Surrogate-model predictions

We ran estimated r2SCAN+rVV10 on CaMg2N2 (0001) with an AlN (0001)A overlayer and found that its work of interfacial separation is 2.18 J m-2.
We ran estimated r2SCAN+rVV10 on BaZnF4 (010) with a V3Si (110) overlayer (remark: this method failed a lab check: work of separation) and found that its work of interfacial separation is 0.98 J m-2.
We ran estimated r2SCAN+rVV10 on PdCoO2 (0001) with a Co2B (101) overlayer and found that its work of interfacial separation is 4.81 J m-2.
When Pt3Te4 (0001) with a TiAl (110) overlayer is calculated with estimated r2SCAN+rVV10, the work of interfacial separation is 1.49 J m-2.
When Im-3m Li(111) on P6/mmm YCu5(0001) is calculated with estimated r2SCAN+rVV10, the work of interfacial separation is 2.3 J m-2.
When RbF (100) with a Hf (0001) overlayer is calculated with estimated r2SCAN+rVV10 (remark: this method failed a lab check: work of separation), the work of interfacial separation is 0.82 J m-2.
We ran estimated r2SCAN+rVV10 on P6/mmm NdGa2(10-12) on F-43m AlSb(110) (remark: this method failed a lab check: work of separation) and found that its work of interfacial separation is 1.51 J m-2.
We ran estimated r2SCAN+rVV10 on P63/mmc Ru(0001) on Pm-3m MgAg(100) and found that its work of interfacial separation is 3.03 J m-2.
When YAg (110) with a TmTl (110) overlayer is calculated with estimated r2SCAN+rVV10, the work of interfacial separation is 2.2 J m-2.
We ran estimated r2SCAN+rVV10 on Pm-3m SrTl(110) on P21/m ZrTe3(001) and found that its work of interfacial separation is 1.32 J m-2.
We ran estimated r2SCAN+rVV10 on Os (0001) with a MoGe2 (001) overlayer and found that its work of interfacial separation is 4.22 J m-2.
When AlInP2 (001) [zincblende (100)] with a SrTl (100) overlayer is calculated with estimated r2SCAN+rVV10 (remark: this method failed a lab check: work of separation), the work of interfacial separation is 1.69 J m-2.
We ran estimated r2SCAN+rVV10 on Pm-3m RuAl(111) on P63/mmc Sr(0001) and found that its work of interfacial separation is 2.96 J m-2.
When Ba2PCl (0001) with an YB2 (10-11) overlayer is calculated with estimated r2SCAN+rVV10 (remark: this method failed a lab check: work of separation), the work of interfacial separation is 0.62 J m-2.
When SrCuAs (10-10) with a Cu2CdGeSe4 (001) overlayer is calculated with estimated r2SCAN+rVV10, the work of interfacial separation is 0.85 J m-2.
We ran estimated r2SCAN+rVV10 on CdP2 (100) with an Ir3Si (001) overlayer (remark: this method failed a lab check: work of separation) and found that its work of interfacial separation is 2.65 J m-2.
When DyNiSb (100) with a WN (10-10) overlayer is calculated with estimated r2SCAN+rVV10 (remark: this method failed a lab check: work of separation), the work of interfacial separation is 2.08 J m-2.
When Fm-3m MgSe(100) on Pm-3m K3OI(100) is calculated with estimated r2SCAN+rVV10, the work of interfacial separation is 1.12 J m-2.
When LiF (100) with a HfSe3 (001) overlayer is calculated with estimated r2SCAN+rVV10, the work of interfacial separation is 0.26 J m-2.
When Li (100) with a PdGe (101) overlayer is calculated with estimated r2SCAN+rVV10, the work of interfacial separation is 2.06 J m-2.
When Rh (111) on a CaZrO3 (001) substrate is calculated with estimated r2SCAN+rVV10 (remark: this method failed a lab check: a work of adhesion's change between two substrates), the work of separation (WoS) is 1.58 J m-2.
When CrN (100) with a CoF2 (101) overlayer is calculated with estimated r2SCAN+rVV10, the work of interfacial separation is 1.69 J m-2.
When Pm-3n Nb3Ge(111) on Pm-3n Nb3Sn(100) is calculated with estimated r2SCAN+rVV10, the work of interfacial separation is 4.08 J m-2.
When I4/mcm Mo2B(101) on P63/mmc Zr(0001) is calculated with estimated r2SCAN+rVV10, the work of interfacial separation is 4.83 J m-2.